Machine-learning estimates, not calculations

| Crystal | Space group | Case | Theory | Migration barrier [eV] |
|---|---|---|---|---|
| rocksalt titanium nitride | Fm-3m | N-vacancy-assisted migration of N-site vanadium | ML-estimated r²SCAN | 3.74 |
| zincblende zinc selenide | F-43m | Zn-vacancy-assisted migration of Zn-site Fe, charge state 0 | surrogate HSE | 1.53 |
| fluorite-type calcium fluoride | Fm-3m | Ca-vacancy-assisted migration of Ca-site Si, charge state 0 | ML-r²SCAN | 1.97 |
| CdTe | F-43m | W migration by the vacancy mechanism, zinc-blende, on Cd's site, paired with a vacancy of Cd, charge +2 | ML-predicted r²SCAN | 1.75 |
| SiC | P63mc | Y migration by the vacancy mechanism, 4H, on Si's site, paired with a vacancy of Si, charge +3 | estimated HSE | 5.12 |
| θ-alumina | C2/m | diffusion of interstitial N, charge state +1 | surrogate r²SCAN | 1.54 |
| InP | F-43m | Mo migration by the interstitial mechanism, zinc-blende, charge +3 | ML-predicted r²SCAN | 1.71 |
| fluorite-type cobalt disilicide | Fm-3m | Co-vacancy-assisted migration of Co-site F | surrogate r²SCAN | 3.06 |
| MgO | Fm-3m | Ga migration by the interstitial mechanism, rock-salt, charge -1 | surrogate HSE | 0.91 |
| diamond-cubic germanium | Fd-3m | Ge-vacancy-assisted migration of Ge-site Mn, charge state -1 | ML-predicted r²SCAN | 1.13 |
| InGaAs2 | P-4m2 | Mn migration by the interstitial mechanism, ordered zinc-blende, charge +1 | ML-predicted r²SCAN | 0.44 |
| zincblende zinc sulfide | F-43m | diffusion of interstitial Ni, charge state +2 | surrogate r²SCAN | 0.62 |